Formula & Symmetry & Theory & Remark & Predicted bandgap [eV] \\
\hline
orthorhombic Nd$_2$Ru$_2$Al & Immm & ML-DFT (r2SCAN) & 4f levels left out & 0.0 \\
La2Te4SO14 & P4/nmm & ML-DFT (r2SCAN) & - & 3.5 \\
Ru2AgGe & I4/mcm & ML-DFT (r2SCAN) & - & 0.0 \\
trigonal Ac$_3$Ga$_6$O$_{14}$ & P321 & ML-DFT (r2SCAN) & - & 0.0 \\